Surrogate-model predictions

With estimated r2SCAN+rVV10, we obtain for a ZrCoBi (110)/TiPtGe (110) stack a work per unit area to separate the interface into two free surfaces of 4.1 J m-2. With estimated r2SCAN+rVV10, we obtain for a Mg (0001)/SrMoO4 (001) stack (remark: this method failed a lab check: work of separation) a work per unit area to separate the interface into two free surfaces of 0.6 J m-2. With estimated r2SCAN+rVV10, we obtain for an In (101)/Ni3C (10-14) stack a work per unit area to separate the interface into two free surfaces of 3.2 J m-2. With estimated r2SCAN+rVV10, we obtain for a LaOS (201)/Ba2ZnN2 (001) stack a work per unit area to separate the interface into two free surfaces of 1.1 J m-2.